A fitted model's guesses for possibly hypothetical materials

[ML-HSE] spinel Sc2ZnS4, V_S defect (remark: further charges may be stable): ε(+1/0) − Ev = 1.52 eV
[ML-r2SCAN with HSE06 band edges] SrBr2O4 (space group No. 88), Cl_O defect (remark: further charges may be stable): ε(+1/0) − Ev = 1.81 eV
[ML-r2SCAN with HSE06 band edges] Ag2V4O11 (space group C2/m), W on V's site (remark: further charges may be stable): ε(+1/0) − Ev = 1.85 eV
[ML-r2SCAN+rVV10 with HSE06 band edges] Zn2MgO3 (space group No. 44), O_Zn defect (remark: further charges may be stable): ε(+1/0) − Ev = 1.06 eV
[ML-HSE] Zn2HgS3 (space group No. 43), Al_Zn defect (remark: further charges may be stable): ε(+1/0) − Ev = 2.10 eV
[ML-r2SCAN with HSE06 band edges] GaCuSrP2 (space group No. 14), Ga_i defect (remark: further charges may be stable): ε(+1/0) − Ev = 0.90 eV
[ML-HSE] BeSiAsP (space group No. 9), Al_Be defect (remark: further charges may be stable): ε(+1/0) − Ev = 1.64 eV
[ML-HSE] calcium orthosilicate (Ca2SiO4) (space group No. 14), N_O defect (remark: further charges may be stable): ε(+1/0) − Ev = 1.58 eV
[ML-HSE] Er6Te3WS10 (space group Pcca), S on Er's site (remark: further charges may be stable; 4f levels left out): ε(+1/0) − Ev = 0.30 eV
[ML-r2SCAN+rVV10 with HSE06 band edges] AlZnAsTe (space group No. 160), F_Te defect (remark: further charges may be stable): ε(+1/0) − Ev = 1.30 eV
[ML-DD-RSH-CAM] diyttrium tricarbonate (Y2(CO3)3) (space group No. 199), V_O defect (remark: further charges may be stable): ε(+1/0) − Ev = 5.41 eV
[ML-r2SCAN+rVV10 with HSE06 band edges] diindium trisulfide (In2S3) (space group No. 109), In_i defect (remark: further charges may be stable): ε(+1/0) − Ev = 2.65 eV
[ML-DD-RSH-CAM] ordered Hg0.25Zn0.75Se (space group No. 121), vanadium substituting for zinc (remark: further charges may be stable): ε(+1/0) − Ev = 1.38 eV
[ML-r2SCAN with HSE06 band edges] Cu2BrN2F3 (space group I41/amd), interstitial N (remark: further charges may be stable): ε(+1/0) − Ev = 0.72 eV
[ML-HSE] CuLaSe2 (space group No. 14), Y_La defect (remark: further charges may be stable): ε(+1/0) − Ev = 0.01 eV
[ML-HSE] arsenopyrite-type rhodium diantimonide, Se_Sb defect (remark: further charges may be stable): ε(+1/0) − Ev = 0.17 eV
[ML-HSE] orthorhombic calcium metastannate, F_O defect (remark: further charges may be stable): ε(+1/0) − Ev = 4.20 eV
[ML-HSE] BaO (space group P63/mmc), F on O's site (remark: further charges may be stable): ε(+1/0) − Ev = 3.82 eV
[ML-r2SCAN with HSE06 band edges] Pb2Cd4Hf2K2S11 (space group No. 2), V_S defect (remark: further charges may be stable): ε(+1/0) − Ev = 1.37 eV
[ML-r2SCAN with HSE06 band edges] Ni2Sc2O7 (space group Fd-3m), Y on O's site (remark: further charges may be stable): ε(+1/0) − Ev = 1.74 eV
[ML-HSE] ZnV2O6 (space group C2/m), Al on Zn's site (remark: further charges may be stable): ε(+1/0) − Ev = 2.79 eV
[ML-HSE] ErNaCs2Cl6 (space group No. 225), S_Cl defect (remark: further charges may be stable; 4f levels left out): ε(+1/0) − Ev = 1.97 eV
[ML-HSE] diarsenic triselenide (As2Se3) (space group No. 62), V_Se defect (remark: further charges may be stable): ε(+1/0) − Ev = 0.81 eV
[ML-r2SCAN+rVV10 with HSE06 band edges] ordered Hg0.25Mg0.75Se (space group No. 215), Se_Mg defect (remark: further charges may be stable): ε(+1/0) − Ev = 0.89 eV